| Formula | Symmetry | System | Theory | Remark | Result |
|---|---|---|---|---|---|
| triclinic Hf₂MgIn₂ | P1, triclinic | - | ML-DFT (r2SCAN) | - | equivalent Debye temperature for the first phonon frequency moment 260 K |
| MgRu5Ga6 | Immm | - | ML-DFT (r2SCAN) | - | D(E_F) 0.21 per eV per atom |
| orthorhombic LiHMnO₃ | P2₁2₁2₁, orthorhombic | - | ML-DFT (r2SCAN) | - | specific heat at constant volume at 298 K 0.82 J g⁻¹ K⁻¹ |
| La6Co2S2NO4 | R3m | - | ML-DFT (r2SCAN) | - | interband contribution to ε_2 at 1.25 eV 8 |
| monoclinic YSc₃Se₆ | P2₁/m, monoclinic | substitutional Cl on the Se site | ML-hybrid DFT (HSE06) | further charges may be stable | (0/+) thermodynamic transition level below the conduction band edge 0.0 eV |
| orthorhombic La₂Hf₂Bi | Immm, orthorhombic | - | ML-DFT (r2SCAN) | - | bulk resistivity times mean free path along the axis where the product is largest 39 ×10⁻¹⁶ Ω m² |
| Bi4Se3S3 | Pmc21 | at 300 K | ML-r2SCAN+rVV10 | - | heat-capacity-weighted anharmonic phonon linewidth as a percentage of frequency 4.3 |
| tetragonal Al₄CdHgS₈ | I4̄, tetragonal | - | ML-DFT (r2SCAN) | - | thin-film piezo coefficient e31f (max.) 0.35 C/m2 |
| (100) monoclinic GaSb₇(PO₄)₈ surface | Cm, monoclinic | - | ML-DFT (r2SCAN) | - | occupied surface-state energy referenced to the valence band top 0.25 eV |
| orthorhombic SiB₂O₅ | Cmc2₁, orthorhombic | - | ML-DFT (r2SCAN) | - | centre of the most intense infrared absorption band 1016 1/cm |
| triclinic C₂₀H₂₂SrN₈O₆ | P1̄, triclinic | - | ML-r2SCAN+SOC | - | r²SCAN energy gap with spin-orbit interaction 2.7 eV |
| orthorhombic CsBiCdTe₃ | Cmcm, orthorhombic | - | ML-r2SCAN+rVV10 | - | predicted ∂E_g/∂(ln V) -0.3 eV |
| hexagonal SrRu₆GeBi₃ | P6̄m2, hexagonal | - | ML-DFT (r2SCAN) | - | visible transmittance T_vis at a film thickness of 10 nm 21 % |
| LaCoF7 | P21/c | - | ML-r2SCAN+U | - | modulus of elasticity in tension 59 GPa |
| orthorhombic Y₃Co₄Al₄ | Immm, orthorhombic | - | ML-DFT (r2SCAN) | - | abs(P(E_F)) 0 % |
| orthorhombic BaGa₂In₄ | Immm, orthorhombic | - | ML-DFT (r2SCAN) | - | bulk modulus (K) 44 GPa |
| tetragonal BaAu₂HfIn | I4̄m2, tetragonal | - | ML-DFT (r2SCAN) | - | minimum unscreened plasma energy over polarizations 2.1 eV |
| tetragonal HfRh₄Ga₃ | P4/mmm, tetragonal | - | ML-DFT (r2SCAN) | - | fraction of incident sunlight absorbed by an opaque specimen 49 % |
| LaBMoO6 | P312 | - | ML-DFT (r2SCAN) | - | polaron mass for holes 5 m0 |
| rhombohedral MgTi₂Mn₂ZnSe₈ | R3̄m, rhombohedral | - | ML-DFT (r2SCAN) | - | mean acoustic wave velocity 2.5 km/s |
| monoclinic C₈F₁₆HgN₆S₂ | C2/c, monoclinic | - | ML-r2SCAN+rVV10 shifted to the HSE06 gap | - | direct optical absorption onset E_onset at 1 μm⁻¹ 5.2 eV |
| tetragonal NaSrMg₈Zn₄ | P4₂/mnm, tetragonal | - | ML-DFT (r2SCAN) | - | C_abs/V of a small sphere in water (700–1350 nm) 2.5 μm²/μm³ |
| monoclinic Y₃Ti₁₂NbV₄ | P2₁/m, monoclinic | - | ML-DFT (r2SCAN) | - | ΔE_f with SOC 0.1 eV per atom |
| monoclinic LiBa₂ReP₄ | P2₁/m, monoclinic | P self-interstitial, in the growth regime where the defect forms most readily | ML-r2SCAN with HSE06 band edges | further charges may be stable | defect formation energy at the valence band maximum (q = 0) 1.7 eV |